A fitted model's guesses for possibly hypothetical materials:

We ran ML-r2SCAN on Be$_{4}$FeHf (No. 147) and found that its volume is 10.4 Å³/atom.
We ran ML-r2SCAN on CrZnSiN$_{4}$ (No. 91) and found that its volume is 9.18 Å³/atom.
We ran ML-r2SCAN on Cu$_{12}$Ga$_{5}$Y$_{4}$NaSi (No. 47) and found that its density is 6.90 g/cm³.
We ran ML-r²SCAN+rVV10 on CsCuO(110) on top of BP(111)B and found that its interface dipole is -3.27 eV.
When BaCoP2O7 (P-1) is calculated with ML-r²SCAN+U+rVV10, the Debye temperature of the mean phonon frequency is 899 K.
When Sr2Sc7CoNi4Sn6 (R-3m) is calculated with ML-r2SCAN, the daylight through a 10 nm film is 26.4 %.
When La(111) in contact with N-terminated ε-TaN-structured TaN(11$\bar{2}$1) is calculated with ML-r²SCAN+rVV10 (remark: this method failed a lab check), the work of adhesion (at most twice the metal's surface energy) is 1.66 J/m².
When Cr(110) in contact with TiSi(210) is calculated with ML-r²SCAN+rVV10 (remark: this method failed a lab check), the contact angle is 79 degrees.
When double perovskite CuSr$_{2}$TeO$_{6}$ is calculated with ML-r2SCAN, the elastic constant (C44) is 49.8 GPa.
We ran ML-r2SCAN on Sc5Y3O12 (I212121) and found that its highest polar longitudinal frequency is 699 cm-1.
We ran ML-r2SCAN on Ru$_{2}$CoFe$_{5}$ (No. 55) and found that its plasmonic quality −ε1/ε2 at 633 nm is 0.04.
When Zr$_{2}$HfB$_{6}$ (No. 166) is calculated with ML-r2SCAN, the absorption of a small sphere in water (400 to 700 nm) is 13.1 μm²/μm³.